Approximate values: calculated results with some random noise added.

At the approximate HSE06 level, the binding energy Eb for neutral defects (> 0 is attractive) for the C_O–La_Hf center in HfZrO4 (Pc, monoclinic, an ordered alloy) is 2.9 eV.
Our approximate PBE0 estimate of the binding energy Eb for Ga_Al× + O_i× → (Ga_Al–O_i)× (> 0 is attractive) for the Ga_Al–O_i center in α-Al2O3 (R-3c, rhombohedral) is about 0.39 eV.
We report the approximate r2SCAN binding energy Eb for C_Si× + Na_i× → (C_Si–Na_i)× (> 0 is attractive) for C on Si's site next to interstitial Na in alpha-quartz SiO2 (P3221) (remark: C_Si–Na_i can rearrange into a lower defect) as 1.9 eV.
When migration of the Mo_Ti–V_Ti pair in Ti (P63/mmc, hexagonal, hcp) is treated with approximate r2SCAN, the vacancy–solute binding energy (positive values indicate attraction) is 0.16 eV.
The approximate HSE06 result for the trap level Et − Ev (+2/+1) of the Mn_Ga–H_i center in wurtzite GaN is about -0.01 eV.
When Al on Si's site next to C on Si's site in α-quartz SiO2 (P3221) is treated with approximate r2SCAN, the binding energy Eb for Al_Si× + C_Si× → (Al_Si–C_Si)× (> 0 is attractive) is about 0.6 eV.
Approximate r2SCAN+rVV10 | P213 CoSi(111) on P63mc ZnO(10-10) (remark: this method failed a lab check: work of separation) | ideal work of separation | about 2.3 J/m2
The ideal work of separation obtained with approximate r2SCAN+rVV10 for hexagonal Ta3AlC2(0001)/rhombohedral La4Ti3O12(0001) (remark: this method failed a lab check: work of separation) is about 2.83 J/m2.
Method: approximate r2SCAN; property: trap level Et − Ev (+1/0); structure: Sn on Hf's site next to interstitial N in monoclinic HfO2 (P21/c); value: 2.08 eV.
Next is C migration by the interstitial mechanism in Al2O3 (C2/m, θ-phase, charge -2), where approximate HSE06 puts the E_mig along [0 1 0] at 1.5 eV.
The valence-band edge of Tl2BeF4 above that of BaTiO3 obtained with approximate r2SCAN+rVV10 with HSE06 band edges for an orthorhombic Tl2BeF4(001)/orthorhombic BaTiO3(010) stack is about -0.45 eV.
For reference, the approximate r2SCAN grain boundary segregation energy per defect for a Σ3 twist (110) grain boundary in Cu with its tight atom taken out is about -1.15 eV.
The value we adopt for the approximate HSE06 binding energy Eb for neutral defects (> 0 is attractive) of the F_O–Sn_In center in bixbyite In2O3 (Ia-3, cubic) is -0.52 eV.
Approximate HSE06 with spin–orbit coupling conduction-band edge of In0.375Al0.4375Ga0.1875P above that of AlAs for the AlAs–In0.375Al0.4375Ga0.1875P heterointerface, strained to GaAs (001): about 0.14 eV.
Using approximate HSE06, we find that the binding energy Eb for Cl_C× + Sc_Si′ → (Cl_C–Sc_Si)′ (> 0 is attractive) for the Cl_C–Sc_Si center in 4H-SiC (P63mc, hexagonal) is about 0.82 eV.
Turning to the Ba_Hf–Mg_Hf center in monoclinic HfO2 (remark: the host may rearrange around Ba_Hf–Mg_Hf(0); the host may rearrange around Ba_Hf(0)), the approximate HSE06 binding energy Eb for neutral defects (> 0 is attractive) amounts to 1.85 eV.
The approximate HSE06 with spin–orbit coupling segregation energy ΔE_seg vs. bulk for S for Si in plane 2 (site 2, with 1 Ti and 4 Si as neighbours) at a contact of amorphous Ti0.50Si0.50 on Si, sample 26 is -1.7 eV.
